The following values are all machine-learning estimates of the named functional's results, rather than calculations or measurements. Some random noise has been added.

ML-estimated HSE06 | Ru at an interstitial site directly beside substitutional Sc on the Si site in silicon | pair binding energy (neutral charge states, negative if unbound) | about 2.4 eV
The ML-estimated HSE06 number for the defect binding energy (pair and separate parts all uncharged, positive means bound) of the 1NN complex of a substitutional La atom with a substitutional Se atom in silicon is 2.50 eV.
The interfacial work of separation (both surfaces relaxed, impurity retained by the one that binds it more strongly) for the Os(0001)/B-ended aluminium diboride-type ScB2(0001) stack with F at 6.7 atoms per nm² between the layers (remark: this method has passed no lab check, and failed one on pairs that react), according to ML-estimated r2SCAN+rVV10, is about 1.1 J/m2.
Based on ML-estimated HSE06, the pairing energy (isolated neutral defects minus neutral pair, positive if bound) for the nearest-neighbour configuration of one Ag atom in an interstitial position and interstitial O in silicon is estimated at -0.2 eV.
ML-estimated HSE06 | a pair of adjacent defects in In0.5Ga0.5As, with In and Ga in alternate (001) planes (the real alloy is mostly random) comprising the Mo-on-Ga substitution and a single Na atom replacing Ga | binding energy (neutral pair relative to its separate neutral parts, positive if bound) | 0.8 eV
In this work, the neutral-pair binding energy (positive when the pair is more stable than its separate neutral parts) for the nearest-neighbour pair of an interstitial Cu atom and Al occupying one Ga site in InGaAs2 at the ML-estimated HSE06 level is 0.6 eV.
What does ML-estimated r2SCAN give for the best-site segregation energy (interface minus semiconductor interior) of one Te atom in place of a host Si atom at the Si(001) face beneath a layer of PtGe (remark: an idealized interface)? about -1.3 eV.
The ML-estimated r2SCAN value of the bulk-to-interface transfer energy (dopant energy at the best interface site minus that in the semiconductor) for an extra Li atom between lattice sites at the junction of Ni3Ge and Si(110) (remark: an idealized interface) is -0.5 eV.
Entry for Al substituting for Ge at the Ge(001) face beneath a layer of Sn (remark: an idealized interface): ML-estimated r2SCAN dopant segregation energy (best interface site relative to the semiconductor interior, negative if the interface is preferred) = -0.2 eV.
ML-estimated HSE06 puts the pair stabilization energy (energy saved by combining two neutral defects into a neutral complex) for a complex of Se on the O sublattice and Ba substituting for Zr at nearest-neighbour separation in zircon, ZrSiO4 at 1.7 eV.
The value we adopt for the ML-estimated r2SCAN segregation energy (negative when the best interface site is more stable than a site inside the semiconductor) of the Pd_i defect at the interface between Mo3Ge and Si(111) (remark: an idealized interface) is about -2.0 eV.
ML-estimated HSE06 | a single Ru interstitial with one Sc atom in an interstitial position as its nearest neighbour in silicon | defect binding energy (pair and separate parts all uncharged, positive means bound) | 1.20 eV
What does ML-estimated HSE06 give for the binding energy (energy released when two neutral defects form a neutral pair) of one Cu atom in an interstitial position as a nearest neighbour of the La-on-Ga substitution in wurtzite GaN? 0.7 eV.
Evaluating the relaxed work of adhesion for the interface between Sb(0001) and CaF2(111) (fluorite structure) containing H at an areal density of 5.2 nm^-2 (remark: not checked against measurements) with ML-estimated r2SCAN gives 0.05 J/m².
